ML estimates for known or invented materials (not calculations).

- Gd<sub>2</sub>AuAl<sub>6</sub>Si<sub>4</sub> [R-3m, rhombohedral]: ML-r²SCAN logarithmic derivative of the magnetic moment with respect to volume 0.1